Surrogate-model predictions

Crystal & Space group & System & Method & Result \\
\hline
bixbyite In2O3 & - & Re in place of one In atom paired with S substituting for O & surrogate HSE06 & neutral binding energy 0.33 eV \\
bulk 2H-WS2 & - & Ba on W's site next to Ta on W's site & ML-HSE06 & fixed-charge binding energy (q = -1) 0.35 eV \\
Si-I & - & Pd at a site normally held by Si and the C-on-Si substitution on neighbouring sites & ML-HSE06 & fixed-charge binding energy (q = 0) 0.62 eV \\
2H-MoS2 & P63/mmc & Be substituting for Mo in the first coordination shell of substitutional As on the Mo site & surrogate HSE06 & binding energy of the pair in charge state -1 0.78 eV \\
tetragonal SrTiO3 & - & F on the O sublattice immediately neighbouring an interstitial Cl atom & surrogate HSE06 & binding energy (positive if they attract) (F_O(+1) + Cl_i(+1) → F_O–Cl_i(+2)) 0.02 eV \\
monoclinic ZrO2 & - & Re at a site normally held by Zr next to Si substituting for O & ML-predicted HSE06 & association energy for Re_Zr(+1) + Si_O(-1) → Re_Zr–Si_O(0) 2.03 eV \\
4H-SiC & - & single Be interstitial with Al substituting for Si as its nearest neighbour & estimated HSE06 & binding energy associated with Al_Si(-1) + Be_i(0) → Al_Si–Be_i(-1) 0.19 eV \\
cubic ZnTe & - & C_Te-Ge_Zn complex & ML-predicted HSE06 & pair binding energy for a Fermi level at the valence band's top 1.01 eV \\
sphalerite-type CdTe & - & scandium in place of one cadmium atom next to interstitial fluorine & surrogate HSE06 & fixed-charge binding energy (q = 0) 0.52 eV \\
wurtzite ZnO & - & Sc substituting for Zn paired with a Ni interstitial & ML-estimated HSE06 & fixed-charge binding energy (q = +3) -1.16 eV \\
HfZrO4 & Pc & nearest-neighbor pair of a manganese atom occupying a zirconium site and substitutional lanthanum on the zirconium sublattice, an ordered alloy & estimated HSE06 & binding energy (positive if they attract) (La_Zr(-1) + Mn_Zr(+1) → La_Zr–Mn_Zr(0)) 0.43 eV \\
zinc-blende GaP & - & complex of a H_i interstitial and an extra, interstitial O atom & surrogate HSE06 & neutral binding energy 0.37 eV \\
rock-salt MgO & - & Ca on Mg's site next to K on Mg's site & ML-estimated HSE06 & complex binding energy with E_F at mid-gap 0 eV \\
wurtzite GaN & - & Te on the N site beside substitutional Li on the Ga sublattice & estimated HSE06 & equilibrium binding energy at mid-gap 2.09 eV \\
hexagonal BN & - & nearest-neighbour pair of the N monovacancy and W on the B sublattice & ML-estimated HSE06 & binding energy of the pair in charge state +2 2.2 eV \\
anatase TiO2 & - & Ca atom occupying a Ti site paired with substitutional Si on the Ti sublattice & surrogate HSE06 & binding energy (positive if they attract) (Ca_Ti(0) + Si_Ti(0) → Ca_Ti–Si_Ti(0)) 0.7 eV \\
SiGe, ordered as zinc blende (the real alloy is random) & - & nearest-neighbor pair of a nickel interstitial and gold on the germanium site & ML-estimated HSE06 & binding energy (attraction positive) for Au_Ge(-1) + Ni_i(0) → Au_Ge–Ni_i(-1) 0.77 eV \\
monoclinic HfO2 & - & complex of Ba on the Hf site and a vacant Hf site & ML-predicted HSE06 & complex binding energy with E_F at mid-gap -0.05 eV \\
C & Fd-3m & O interstitial in the first coordination shell of a single Be atom replacing C & surrogate HSE06 & binding energy for all-neutral constituents 3.89 eV \\
tetragonal GeO2 & - & As on Ge's site next to Ni on Ge's site & ML-estimated HSE06 & association energy for As_Ge(+1) + Ni_Ge(-2) → As_Ge–Ni_Ge(-1) 0.96 eV \\
hafnon, HfSiO4 & - & Be interstitial with the Ga-on-Si substitution as its nearest neighbour & ML-estimated HSE06 & energy gain upon Ga_Si(-1) + Be_i(0) → Ga_Si–Be_i(-1) 0.52 eV \\
α-Al2O3 & - & Ge on Al's site next to Re on Al's site & ML-predicted HSE06 & binding energy associated with Ge_Al(+1) + Re_Al(+1) → Ge_Al–Re_Al(+2) -0.34 eV \\
rutile SnO2 & - & nearest-neighbour configuration of a vacancy left by a missing Sn atom and the Ni interstitial & surrogate HSE06 & pair binding energy at total charge +1 3.63 eV \\
wurtzite AlN & - & extra C atom between lattice sites and the Ge_Al substitutional defect on neighbouring sites & estimated HSE06 & fixed-charge binding energy for Ge_Al(+1) + C_i(-2) → Ge_Al–C_i(-1) 1.67 eV \\
zinc-blende GaSb & - & Nb substituting for Ga beside an Ag atom occupying a Ga site & ML-predicted HSE06 & energy lowering upon pairing, Ag_Ga(0) + Nb_Ga(0) → Ag_Ga–Nb_Ga(0) 0.13 eV \\
cubic BAs & - & complex of an extra Na atom between lattice sites and Co at an interstitial site at nearest-neighbour separation & ML-predicted HSE06 & equilibrium binding energy at the conduction band's bottom 0.38 eV \\
β-Si3N4 & - & beryllium atom at an interstitial site next to an iron interstitial & estimated HSE06 & fixed-charge binding energy (q = +2) 0.65 eV \\
α-quartz SiO2 & P3221 & Ag at a Si site next to a Mg atom occupying a Si site & ML-estimated HSE06 & binding energy of the complex formed via Ag_Si(-1) + Mg_Si(-2) → Ag_Si–Mg_Si(-3) -0.01 eV \\
monoclinic Ga2O3 & - & one K atom in an interstitial position and Hf substituting for Ga side by side & ML-estimated HSE06 & binding energy (positive if they attract) (Hf_Ga(+1) + K_i(+1) → Hf_Ga–K_i(+2)) -0.34 eV \\
CuAu-type InGaAs2 & - & complex of an extra Na atom between lattice sites and Zr substituting for In at nearest-neighbour separation, an ordered alloy & ML-estimated HSE06 & binding energy (Fermi level at the conduction band's bottom) -0.3 eV \\
germanium & - & Ge vacancy next to interstitial Mn & ML-estimated HSE06 & complex binding energy for total charge -1 2.66 eV \\
wurtzite BeO & - & Ca on Be's site next to interstitial Cu & ML-HSE06 & binding energy for all-neutral constituents 0.75 eV \\